Estimated by a model fitted to DFT

SiGe, Mn atom at an interstitial site with charge +2, ordered zinc-blende by estimated r2SCAN => energy barrier for diffusion (excluding formation) 0.69 eV
monoclinic ZrO2, S on O's site next to a vacancy of O by ML-estimated HSE06 (remark: shallow levels aren't counted) => transition level above valence band (+2/+1) 4.14 eV
C [Fd-3m], first-neighbour pair formed by Se at a site normally held by C and an extra Cr atom between lattice sites by ML-estimated HSE06 (remark: shallow levels aren't counted) => E(+3/+2) − E_VBM 0.53 eV
4H-SiC, 1NN complex of the Cu_i defect with P substituting for C by ML-HSE06 => binding energy associated with P_C(+1) + Cu_i(+1) → P_C–Cu_i(+2) -0.32 eV
monoclinic HfO2, first-neighbour pair formed by a single Fe atom replacing Hf and an extra O atom between lattice sites by ML-estimated HSE06 (remark: shallow levels aren't counted) => energy of the +2/+1 transition above the valence band top 0.59 eV
alpha-quartz GeO2, missing Ge atom beside Lu substituting for Ge by ML-HSE06 (remark: shallow levels aren't counted) => (0/-1) level measured from the valence band maximum 2.36 eV
HfZrO4 [Pc], K_Hf-O_i complex, an ordered alloy by surrogate HSE06 => binding energy (positive if they attract) (K_Hf(-3) + O_i(0) → K_Hf–O_i(-3)) 0.87 eV
bixbyite Sc2O3, first-neighbour pair formed by the Mg-on-Sc substitution and the Cd-on-Sc substitution by ML-estimated HSE06 (remark: shallow levels aren't counted) => -1/-2 ionization level above the VBM 1.35 eV
α-quartz SiO2 [P3221], Be replacing a Si atom next to an extra, interstitial F atom by surrogate HSE06 => binding energy (positive if they attract) (Be_Si(0) + F_i(+1) → Be_Si–F_i(+1)) 1.8 eV
fluorite CaF2, nearest-neighbor pair of a missing F atom and Li replacing a Ca atom by estimated HSE06 => charge-neutral pair binding energy 7.17 eV
α-Ge, As substituting for Ge as a nearest neighbour of Li at an interstitial site by ML-estimated HSE06 => equilibrium binding energy at mid-gap -0.33 eV
cubic BN, complex of Ba replacing a B atom and Mg replacing a B atom by ML-predicted HSE06 => binding energy (Fermi level at mid-gap) 0.02 eV